Learned estimates of DFT results (not calculations)

We ran ML-r2SCAN+U and HSE06 on FeLaGe2O7 [P3_121] and found that its clamped-ion dielectric permittivity ε(∞) is 3.61. We ran ML-r²SCAN on SrLi2P2 [I4/mmm] and found that its ε∞ (r2SCAN) is 7.67. When CsBi4F13 [I4/mmm] is calculated with ML-r²SCAN, the ε∞ (r2SCAN) is 3.10. We ran ML-r2SCAN+rVV10 and HSE06 on CdGe7Te8 [R32] and found that its clamped-ion dielectric permittivity ε(∞) is 30.4. We ran ML-r2SCANh on HfLaAsO6 [P312] and found that its clamped-ion dielectric permittivity ε(∞) is 3.73. We ran ML-r²SCAN on CaSiN2 [I-42d] and found that its clamped-ion dielectric permittivity ε(∞) is 4.59. We ran ML-r²SCAN on CaCsF3 [Pm-3m] and found that its clamped-ion dielectric permittivity ε(∞) is 2.25. We ran ML-HSE on CoZnRbCsF6 [Pnc2] and found that its clamped-ion dielectric permittivity ε(∞) is 2.34. When Bi8NiSi7O28 [P1] is calculated with ML-HSE, the clamped-ion dielectric permittivity ε(∞) is 4.96. When Ta4Au2O11 [Cc] is calculated with ML-PBEsol+U, the clamped-ion dielectric permittivity ε(∞) is 6.52. When Fe3MgO7 [Pnma] is calculated with ML-HSE, the clamped-ion dielectric permittivity ε(∞) is 7.17. We ran ML-HSE on CaMg2C3O9 [Cc] and found that its clamped-ion dielectric permittivity ε(∞) is 2.54. We ran ML-r²SCAN on MgCaSi2O6 [P1] and found that its clamped-ion dielectric permittivity ε(∞) is 2.79. When RbCaF4·2H2O [C2/c] is calculated with ML-r2SCAN+U and HSE06, the clamped-ion dielectric permittivity ε(∞) is 1.99. When TeS2 [P1] is calculated with ML-HSE, the clamped-ion dielectric permittivity ε(∞) is 7.15. We ran ML-r²SCAN on RbNaF2 [P63/mmc] and found that its ε∞ (r2SCAN) is 2.00. When Ba2ZrWO6 [P21/c] is calculated with ML-HSE, the clamped-ion dielectric permittivity ε(∞) is 5.43. When CuRbO2 [Cmcm] is calculated with ML-r2SCANh, the clamped-ion dielectric permittivity ε(∞) is 3.24. We ran ML-HSE on Pb9Fe6Cl4O12F2 [I4/mmm] and found that its clamped-ion dielectric permittivity ε(∞) is 5.31. We ran ML-HSE on CaMg2P2O8 [P-3] and found that its clamped-ion dielectric permittivity ε(∞) is 2.31. When SnBeAg2S4 [P-42m] is calculated with ML-HSE, the clamped-ion dielectric permittivity ε(∞) is 5.97. We ran ML-HSE on Ni23Li2O24 [R-3m] and found that its clamped-ion dielectric permittivity ε(∞) is 4.92. We ran ML-r2SCAN and HSE06 on In2AlAs3P6Se27 [P-1] and found that its clamped-ion dielectric permittivity ε(∞) is 6.66. When AlLiF4 [P4/mbm] is calculated with ML-HSE, the clamped-ion dielectric permittivity ε(∞) is 1.94.